Compound, Symmetry, Theory, Formation energy [eV per atom]
tetragonal CaB3Te, "I4/mmm, #139", ML-r2SCAN+rVV10, -0.54